Estimates, from a fitted model

# ML-estimated static dielectric constant; ML-estimated band gap [eV]; ML-estimated volume per atom [Å³ per atom]; ML-estimated bulk modulus [GPa]
Co2O3, 12.6, 1.5, 8.95, 240
ZnPdO3, 14.1, 1.8, 10.48, 170
BiAu0.97In0.03Cl6, 7.8, 1.8, 28.5, 14
KHgTaO4, 20.1, 3.5, 15.36, 79
BaSiP2, 15.3, 1.8, 24.7, 55
ordered Cs2Sr2Mo1.5W1.5O12, 9.8, 3.9, 17.89, 36
Cs3N, 10.9, 1.0, 43.8, 10
Mg0.81Zn0.19O, 11.2, 6.1, 9.42, 160
Mn2PtO4, 12.4, 2.1, 11.56, 160
K2CuV2O7, 8.4, 1.9, 15.54, 41
Fe0.1Sc1.9O3, 14.9, 4.1, 11.91, 180
Rb2La2Zn3Cl2O6, 12.7, 4.4, 17.96, 54
Bi0.8Y0.2VO4, 32.4, 2.7, 13.71, 80